Values estimated by a neural network for materials that may not exist (not simulated directly).

crystal, space group, method, shear modulus [GPa]
MnTi2WO7, P-1, ML-r2SCAN+U, 77
LuScTiFePd7, Fm-3m, ML-DFT (r2SCAN), 47.7
Ta3Ir2Si2, I4/mmm, ML-DFT (r2SCAN), 111
ordered Nb0.25Ta0.75Re, R3m, ML-DFT (r2SCAN), 129
Ba5Hf3Sc3AgRu3Rh5, P4mm, ML-DFT (r2SCAN), 24.2
Ag2Sc3AsTe4, R-3m, ML-r2SCAN+rVV10, 26.8
Mg3IrSi2Bi3, P-62m, ML-DFT (r2SCAN), 18.2
V5Ru6Zn, P3_121, ML-DFT (r2SCAN), 108
Sr2Mg4Si9Hg3As18, P1, ML-DFT (r2SCAN), 29.8
YPtSi3, I4mm, ML-DFT (r2SCAN), 51
Re4CN, P-6m2, ML-DFT (r2SCAN), 245
CaCo2Sn2, I4/mmm, ML-DFT (PBEsol), 37.1
MgNiAl5, P4/mmm, ML-DFT (r2SCAN), 47.6
Y4ZrGe3AsPt9, R3m, ML-DFT (r2SCAN), 54
Cu4Rh3Au6, Pca21, ML-DFT (r2SCAN), 43.9
Th2Zr3Si6Ge4Pt5, P2_1/m, ML-DFT (r2SCAN), 75
K2Cr3Cl2F6, P2_1/c, ML-r2SCAN+U, 15.8
Cu3Mn2SbO6, C2/m, ML-r2SCAN+rVV10, 39.3
LaY7Sc2In21Au7, Pmmm, ML-DFT (r2SCAN), 37.6
CaB2C6, Fmm2, ML-r2SCAN+rVV10, 88
AgFe3NiAl3, Cmc2_1, ML-DFT (r2SCAN), 61
Mn3Ru, Cmcm, ML-DFT (r2SCAN), 65
Zr3MoC4, P-6m2, ML-DFT (PBEsol), 179
CaV4NiHg4O16, I41/acd, ML-r2SCAN+U, 30.9